Estimates for ideal, clean interfaces

With ML-predicted r2SCAN+rVV10, we obtain for a Pm-3m PrMg(100)/P6_3/mmc lanthanum fluoride selenide (10-10) stack (remark: this method failed a lab check: work of separation) a work of interfacial separation of 1.34 J/m². Calculations on a Pm-3m praseodymium hexaboride (111)/R-3m B13C2(0001) stack with ML-predicted r2SCAN+rVV10 yield a work of interfacial separation of 3.33 J/m².